Machine-learning estimates, not calculations

ML-predicted DFT-HSE06 run on MgO [Fm-3m], Ag on Mg's site next to interstitial O (remark: shallow levels aren't counted) finished: transition level above valence band (-1/-3) = 4.92 eV